A fitted model's guesses for materials that may not exist (not calculations).

ML-r²SCAN run on As2 H9 La6 P1(010) slab (Fdd2, orthorhombic) finished: γ_surf = 0.77 J m⁻²
ML-r2SCAN+rVV10 with HSE06 band edges run on Ir(111)/single-layer ZrS3 (remark: this method failed a lab check) finished: n-type barrier height = 0.26 eV
ML-r2SCAN+rVV10 run on Bi2 O5 P1 (C2, monoclinic) (remark: without LO-TO splitting) finished: highest Γ-point phonon frequency = 1063 1/cm
ML-r²SCAN run on Hf2V2N3 (Pm) finished: compression modulus = 237 GPa